Estimated by a model fitted to DFT

Q: What does ML-estimated HSE06 give for lanthanum replacing a hafnium atom beside an iron atom occupying a zirconium site in HfZrO4 (Pc) (an ordered alloy)?
A: The binding energy of the pair in charge state -5 is -0.19 eV.

Task: estimate the surrogate HSE06 result for the first-neighbour pair formed by Mo on the Ga sublattice and substitutional Si on the Ga site in zinc-blende GaAs.
Answer: binding energy (positive if they attract) (Fermi level at the conduction band's bottom) 0.35 eV

Task: estimate the estimated HSE06 result for As at a C site paired with a Si atom occupying a C site in 4H-SiC.
Answer: fixed-charge binding energy for As_C(+1) + Si_C(0) → As_C–Si_C(+1) -0.07 eV

Task: estimate the ML-estimated HSE06 result for an aluminum atom occupying a magnesium site next to a P_O substitution in periclase (MgO) (remark: shallow levels aren't counted).
Answer: energy of the +2/+1 transition above the valence band top 1.74 eV

Q: What does ML-HSE06 give for one Li atom in an interstitial position as a nearest neighbour of Y occupying one Al site in alpha-Al2O3?
A: The pair binding energy for a Fermi level at mid-gap is 0.13 eV.

Q: What does ML-estimated HSE06 give for the Fe interstitial immediately neighbouring an extra K atom between lattice sites in diamond cubic Si (remark: shallow levels aren't counted)?
A: The transition level above valence band (+2/+1) is 0.35 eV.

Task: estimate the estimated HSE06 result for the Cu_Ga-H_i complex in β-Ga2O3.
Answer: neutral-state association energy 3.44 eV

Task: estimate the ML-predicted HSE06 result for a Be atom at an interstitial site beside Te replacing a N atom in wurtzite GaN.
Answer: binding energy of the neutral pair -0.11 eV